ML-hybrid DFT (HSE06) predicts that a missing tellurium atom in La₃YTe₆ [R3̄] (remark: further charges may be stable) has a transition level above valence band (+1/0) of 1.93 eV.

ML-DD-RSH-CAM predicts that a fluorine antisite on the bismuth site in SrMgBiF [P4/nmm] (remark: further charges may be stable) has a transition level above valence band (+1/0) of 0.84 eV.